Estimated by a model fitted to DFT

According to ML-estimated HSE, Si on Al's site next to interstitial Co in α-Al2O3 (space group R-3c) has a binding energy (positive if they attract) (Si_Al(+1) + Co_i(+1) → Si_Al–Co_i(+2)) of -0.26 eV. At the ML-predicted HSE level, a Hf dopant on an In site adjacent to a Si dopant on a Ga site in InGaZnO4 (IGZO) (space group P2/m) (an ordered alloy) shows a binding energy (positive if they attract) (Hf_In(+1) + Si_Ga(+1) → Hf_In–Si_Ga(+2)) of -0.13 eV. At the ML-HSE level, O on P's site next to P on Ga's site in zinc-blende GaP (space group F-43m) shows a binding energy (positive if they attract) (between neutral defects) of 1.92 eV. According to ML-predicted HSE, a Ge dopant on a W site adjacent to an interstitial Ni atom in 2H-tungsten disulfide (space group P6_3/mmc) has a binding energy (positive if they attract) (between neutral defects) of 1.31 eV. According to ML-predicted HSE, Al on Si's site next to Ga on Si's site in diamond cubic Si (space group Fd-3m) has a binding energy (positive if they attract) (Fermi level at mid-gap) of -0.38 eV. At the surrogate HSE level, a P dopant on a Hf site adjacent to a Sc dopant on a Hf site in monoclinic hafnium oxide shows a binding energy (positive if they attract) (P_Hf(-1) + Sc_Hf(-1) → P_Hf–Sc_Hf(-2)) of 0.01 eV. At the ML-estimated HSE level, substitutional O adjacent to the C self-interstitial in cubic diamond (carbon) shows a binding energy (positive if they attract) (Fermi level at the conduction band's bottom) of 4.66 eV. At the ML-predicted HSE level, a Mg dopant on a Mo site adjacent to a P dopant on a S site in molybdenite (molybdenum disulfide) (space group P6_3/mmc) shows a binding energy (positive if they attract) (between neutral defects) of 1.3 eV.